Estimated by a model fitted to DFT

| Compound | Symmetry | Case | Theory | Remark | Result |
|---|---|---|---|---|---|
| monoclinic ZrO2 | P21/c | interstitial Fe next to interstitial O | surrogate HSE06 | - | binding energy (positive if they attract) (Fe_i(+1) + O_i(0) → Fe_i–O_i(+1)) 0.87 eV |
| ZnGaInO4 | P2/m | niobium-tungsten pair (Nb_Zn–W_Zn), compositionally ordered alloy | estimated HSE06 | shallow levels aren't counted | transition level above valence band (+2/+1) 2.82 eV |
| polar orthorhombic HfO2 | Pca21 | aluminum-niobium pair (Al_Hf–Nb_Hf) | surrogate HSE06 | - | binding energy (positive if they attract) (Fermi level at the conduction band's bottom) -0.25 eV |
| CdTe | - | diffusion of interstitial tin, charge state +2 | ML-r2SCAN | - | migration barrier 0.93 eV |
| rutile TiO2 | - | diffusion of interstitial manganese, charge state +3 | surrogate r2SCAN | - | migration barrier 0.97 eV |
| W | - | V_W-mediated I_W diffusion | ML-estimated r2SCAN | - | migration barrier 2.17 eV |
| h-BN | P63/mmc | fluorine-fluorine pair (F_N–F_i) | ML-estimated HSE06 | - | binding energy (positive if they attract) (F_N(+2) + F_i(-1) → F_N–F_i(+1)) 5.26 eV |
| zinc-blende InP | F-43m | Mn on In's site next to Si on In's site | surrogate HSE06 | shallow levels aren't counted | transition level above valence band (+1/0) 0.23 eV |